Estimated by a model fitted to DFT

- cubic diindium trioxide, V(O)–Ga(O) pair: ML-estimated HSE06 (remark: shallow levels aren't counted) transition level below conduction band (+7/+5) 1.85 eV
- sapphire (aluminum(III) oxide), Ga(Al)–Ag(Al) pair: ML-HSE06 binding energy (positive if they attract) (Ag_Al(0) + Ga_Al(0) → Ag_Al–Ga_Al(0)) 0.12 eV
- cubic yttrium sesquioxide (#206), Cl(i)–N(O) pair: surrogate HSE06 binding energy (positive if they attract) (between neutral defects) 1.12 eV
- 2H-moly disulfide, Ta(Mo)–Ca(Mo) pair: ML-HSE06 (remark: shallow levels aren't counted) transition level above valence band (-1/-2) 0.72 eV
- β-gallium sesquioxide (#12), Mo(Ga)–Al(Ga) pair: estimated HSE06 binding energy (positive if they attract) (between neutral defects) -0.01 eV
- gallium monoarsenide, Cr(i)–N(As) pair: estimated HSE06 binding energy (positive if they attract) (N_As(0) + Cr_i(+1) → N_As–Cr_i(+1)) 0.25 eV
- o-hafnium(IV) oxide (#29), Fe(i)–Sn(Hf) pair: ML-estimated HSE06 (remark: shallow levels aren't counted) transition level below conduction band (0/-2) 1.53 eV
- carborundum (#186), diffusion of interstitial W, 4H, q = +1: surrogate HSE06 migration barrier 2.78 eV